None of the values below was calculated or measured; each is a machine-learned estimate of what the named method would yield. Some random noise has been added.

Next is the Li interstitial placed at the TiSi-on-Ge(110) interface (remark: an idealized interface), where estimated r2SCAN puts the interface segregation energy at -0.7 eV.
Using estimated r2SCAN, we find that the interfacial dopant segregation energy for the Pt_i defect at the interface of Ge(110) with an overlayer of NbGe2 (CrSi2 type) (remark: an idealized interface) is about -2.00 eV.
In the estimated r2SCAN description of a single Pt interstitial at the interface that Si(001) forms with Sc2Pt (remark: an idealized interface), the dopant segregation energy (positive if the dopant prefers the semiconductor interior to every interface site) is -3.2 eV.
Using estimated r2SCAN, we find that the segregation energy (negative when the best interface site is more stable than a site inside the semiconductor) for Sn substituting for Si where ErAu meets Si(111) (remark: an idealized interface) is about -0.9 eV.
